Estimates, from a fitted model

Columns: ML-estimated Debye temperature [K]; ML-estimated incompressibility [GPa]; ML-estimated enthalpy of formation ΔH_f [eV per atom]
YBMo, 388 140 -0.35
Ti0.86In0.14, 368 110 -0.11
cubic Ni4BiP (F-43m, No. 216), 266 150 -0.25
Fe(ZrW)2, 291 180 -0.13
cubic AlV (Pm-3m, No. 221), 527 130 -0.26
EuRu0.7Ir12.3, 342 290 -0.11
LuSbAu, 205 80 -0.78
Ta2CuH10CN9, 331 38 -0.33
PdIn5, 186 61 -0.26
monoclinic Eu2Sn2Rh (C2/m, No. 12), 196 57 -0.80
SrSb4H6S2O16, 278 33 -1.54
MgPd1.25Sb0.97As0.03, 269 90 -0.68
cubic Mo3Sn7 (Im-3m, No. 229), 277 110 -0.04
BaLu2NiS5, 262 67 -1.91
BaGePd, 204 63 -0.79
Fe0.9Ga0.1, 404 140 -0.05